Neural-network predictions for real and hypothetical materials (not calculations)

[ML-r2SCAN+rVV10 with HSE06 band edges] TiN(001) on top of Sc2O3(110): electron injection barrier = 1.50 eV
[ML-r2SCAN+rVV10] EuAu2Ti2 (#229): bare plasma frequency ωpl = 2.79 eV
[ML-r2SCAN+rVV10] Fr6I2Br3 (#12): E_f = -1.65 eV/atom
[ML-r2SCAN+rVV10] Na(110) on top of Si2N2O(110) (remark: this method failed a lab check): interface separation energy = 1.45 J/m²